# Estimates from a network trained on simulations for real and hypothetical materials (not simulated directly)

crystal; space group; system; method; remark; result
AlZnLa₃Po₇; P1; -; ML-r2SCAN; -; static dielectric constant 20.7
crystalline HfTi/a-ZrO₂ interface, with 4.5 interfacial O atoms per nm²; -; -; ML-r2SCAN; a learned potential made the glass; unrelaxed work of separation 4.12 J/m²
La9InSi2Ag2SnO21; Pc; at 300 K; ML-r2SCAN; -; isotopically pure lattice thermal conductivity 1.11 W/(m K)
Ti3Cu on amorphous Al2O3; -; -; ML-r2SCAN; "a learned potential made the glass; this method failed a lab check"; effective work function 3.76 eV
SrRh3Ga2; P-3m1; (11-20) surface; ML-r2SCAN; -; work function 3.81 eV
Ga (010) deposited on VC (110) (rock salt structure); -; -; ML-r²SCAN+rVV10; this method failed a lab check; work of separation 3.05 J/m²
Sn₇Ge₃; P1̄; -; ML-r2SCAN; -; estimated band gap 0.00 eV
GaN/In₀.₂₅Al₀.₅Ga₀.₂₅N heterostructure grown on GaN(101̄0); -; -; ML-HSE06 with spin–orbit coupling; this method failed a lab check; hole barrier from the first layer into the second 0.08 eV
amorphous Si52Co48 oxide; -; -; ML-r2SCAN; a learned potential made the glass; static dielectric constant 6.63
Y3InSn3Se; C2; -; ML-r2SCAN; -; resistivity at 300 K 49 μΩ cm
Cd solute in hcp Co at 650 K; -; -; ML-r2SCAN; -; free energy of segregation to grain boundaries -0.58 eV
Cd₄Rb₃FrCl₁₂; Im3̄; -; ML-r²SCAN+rVV10; -; estimated band gap 2.83 eV